Surrogate-model predictions

CaRh2Sn2 (space group Fddd, #70), (011) surface; an ML model of the study of adsorption in HSE06+D4 (starting from r2SCAN's structures); adsorption energy E_ads of OH calculated using HSE06 with the D4 dispersion correction -1.0 eV
a-SiO2/a-HfO2 interface with Ca–Na oxide interlayer (cation ratio 50:50); ML-DFT (r2SCAN) (remark: a learned potential made the glass; this method failed a lab check; the HfO2 is largely crystalline); Vth shift -1.26 V
Te12H18O5 (space group P-1, #2); ML-r2SCAN+rVV10; valence-band hole effective mass 1.1 m_0
amorphous Zn33.8Si7.9W2.2O56.1; ML-r2SCAN+rVV10 (remark: a learned potential made the glass); modulus of elasticity 83 GPa
SrBi3CuS6 (space group Pmc21, #26), (010) surface, from the bulk band edges; ML-hybrid DFT (HSE06); IP 5.6 eV
amorphous Bi32.2B9.6La4.1O24.3N29.7; ML-r2SCAN+rVV10 (remark: a learned potential made the glass); modulus of elasticity 47 GPa
amorphous arsenic-selenium-sulfur (23 at.% As, 63 at.% Se and 14 at.% S); ML-r2SCAN+D3 (remark: a learned potential made the glass); estimated E_gap (excl. tail states) 1.7 eV
VN contact on GaN(0001); ML-r2SCAN with HSE06 band edges (remark: this method failed a lab check); Ec − EF at the interface 1.0 eV
Ce3NCl3 (space group P21/m), (101) surface; ML-r2SCAN+D4; WF 2.8 eV
NaLiGd2Ge4N8 (space group Pca21, #29), (010) surface; ML-DFT (r2SCAN); E_surf 1.5 J m⁻²
amorphous Ca17.9B17.9La7.8O56.4; ML-r2SCAN+rVV10 (remark: a learned potential made the glass); modulus of elasticity 69 GPa
Ti (space group P6/mmm, #191), Sr at infinite dilution; ML-DFT (r2SCAN); E_sol relative to the pure solute element 3.4 eV
a-SiO2/a-HfO2 interface with Pr–Be oxide interlayer (cation ratio 75:25); ML-DFT (r2SCAN) (remark: a learned potential made the glass; this method failed a lab check; the HfO2 is largely crystalline); Vth shift -0.49 V
amorphous Al41.8B4.6O21.4N32.1; ML-r2SCAN with HSE06's shift (remark: a learned potential made the glass; this method failed a lab check); estimated Tauc gap 4.2 eV
SrMgCr(PO4)2 (space group P-1, #2); ML-r2SCAN+U; valence-band hole effective mass 25 m_0
CrNbO4 (space group C2/m, #12), (001) surface, from the bulk band edges; ML-r2SCAN+U; IP 6.3 eV
amorphous La55Y31Te14 oxide; ML-DFT (r2SCAN) (remark: a learned potential made the glass); energy of formation -3.2 eV/atom
ZnS (space group Fm-3m, #225), zinc interstitial, in the growth regime where the defect forms most readily; ML-r2SCAN with HSE06 band edges (remark: further charges may be stable); midgap formation energy 0.8 eV
PbHf0.75Sn0.25O3–AgNbO3 heterointerface on a (001) NdGaO3 substrate; an ML model of a dielectric-dependent hybrid + SOC (remark: this method failed a lab check); electron barrier from the first layer into the second layer -1.0 eV
Ni2ZrSbO6 (space group Fm-3m); ML-DFT (r2SCAN) (remark: without LO-TO splitting); highest-frequency Γ mode without LO–TO splitting 688 cm^-1
CsGdW2O8 (space group P2/c, #13); ML-DFT (r2SCAN) (remark: without LO-TO splitting); highest-frequency Γ mode without LO–TO splitting 950 cm^-1
two-layer NbOsSe4; ML-r2SCAN+rVV10 (remark: this method failed a lab check); work of adhesion 0.37 J m⁻²
MgSi2 (space group P6/mmm, #191), silicon vacancy migration, path: the easiest; ML-r2SCAN on a learned potential's paths; migration barrier Em 0.4 eV
Li2NiVTe4 (space group P-42m); ML-r2SCAN+rVV10; estimated band gap 0.1 eV